Task: estimate the ML-r2SCAN+rVV10 result for triclinic BiNd3Te4I4 [P-1, triclinic].
Answer: conduction-band effective mass 0.71 mₑ

Q: What does ML-DFT (r2SCAN) give for C6Sn2N [C2/m]?
A: The shear modulus μ is 42.0 GPa.

Q: What does ML-r2SCAN+rVV10 give for monoclinic Bi2Li3Ca [C2/m, monoclinic]?
A: The formation energy per atom is -0.70 eV atom⁻¹.

Q: What does ML-r2SCAN+rVV10 give for monoclinic BeZn6MgTe8 [C2/c, monoclinic]?
A: The shear modulus μ is 23.4 GPa.

Task: estimate the ML-r2SCAN and r2SCAN+rVV10 result for Tl2ZrS3 [P21/m].
Answer: static ε_r 27.6

Q: What does ML-DFT (r2SCAN) give for monoclinic Re2Mo3V3Zr4 [C2/m, monoclinic]?
A: The bulk modulus K is 195 GPa.

Task: estimate the ML-r2SCAN with HSE06's shift result for a-Sn-As (24 at.% As, balance Sn) (remark: a learned potential made the glass; this method failed a lab check).
Answer: predicted E_g (Tauc) 0.33 eV

Q: What does ML-DFT (r2SCAN) give for rhombohedral FrBiS2O8 [R-3, rhombohedral] (T = 300 K)?
A: The κ_L (isotopically pure) is 0.80 W m-1 K-1.

Task: estimate the ML-hybrid DFT (HSE06) result for orthorhombic AgTi4Se3 [Cmmm, orthorhombic].
Answer: predicted band gap E_g 0.00 eV

Task: estimate the ML model of a dielectric-dependent hybrid + SOC result for a PbZrxTi1−xO3 (x = 0.75)/PbSnO3 heterostructure on a (001) PbHfO3 substrate (remark: this method failed a lab check).
Answer: valence band offset ΔE_v (positive if lower in the second layer) 0.32 eV

Q: What does ML-DFT (r2SCAN) give for monoclinic Al2Ag2SiS6 [Cc, monoclinic]?
A: The effective hole mass is 2.24 mₑ.

Q: What does ML-DFT (r2SCAN) give for tetragonal CrGa3(112) surface [P4/nmm, tetragonal]?
A: The work function φ is 4.26 eV.

Q: What does ML-r2SCAN+rVV10 give for TiN(001) deposited on SnO2(110) (remark: this method failed a lab check)?
A: The W_sep is 1.74 J m-2.

Q: What does ML-DFT (r2SCAN) give for monoclinic Al2Mg3Te4Se2 [C2, monoclinic]?
A: The electronic contribution to the dielectric constant from r2SCAN is 5.39.

Q: What does ML-DFT (r2SCAN) give for the (301) surface of Ti2NbGe2 [P4/mbm]?
A: The F adsorption energy (r2SCAN) is -2.72 eV.

Task: estimate the ML-DFT (r2SCAN) result for amorphous B50N39H11 at 2.975 g/cm³ (remark: a learned potential made the glass).
Answer: ε(0) 9.0

Q: What does ML-DFT (r2SCAN) give for tetragonal Co4Ti3Sc [P4/mmm, tetragonal]?
A: The shear modulus μ is 85 GPa.

Task: estimate the ML-DFT (r2SCAN) result for a neutral O vacancy in Ba10Cu5O17 [P-1] (O-rich).
Answer: defect formation enthalpy ΔH_f 0.87 eV

Q: What does ML-DFT (r2SCAN) give for orthorhombic Zr6Al8Ga2CoAs6Pt14 [Pmmn, orthorhombic]?
A: The ħω_p is 2.62 eV.

Task: estimate the ML-DFT (r2SCAN) result for monoclinic Sn4La3Ca2H9O12 [C2/m, monoclinic].
Answer: high-frequency dielectric constant 4.18

Task: estimate the ML-HSE06 on a learned potential's paths result for migration of the barium vacancy in trigonal Re2BaO8 [P-3m1, trigonal] (ion charge: 2, path: the easiest).
Answer: migration energy 1.48 eV

Task: estimate the ML-r2SCAN+rVV10 with HSE06 band edges result for an OsSi(110)/ThNiSn(110) junction.
Answer: valence band offset ΔE_v (positive if lower in the substrate) 0.33 eV

Q: What does ML-hybrid DFT (HSE06) give for amorphous Si55Mg45 oxynitride with 17% N (remark: a learned potential made the glass)?
A: The predicted E_g (with band tails) is 4.46 eV.

Task: estimate the ML-DFT (r2SCAN) result for orthorhombic Be4Sr3Ge9O16 [P2221, orthorhombic].
Answer: bulk modulus K 73 GPa